{"formula": "CaFe3", "sg": "Cmmm, orthorhombic", "xc": "ML-DFT-r2SCAN", "unscreened plasma frequency [eV]": 3.97}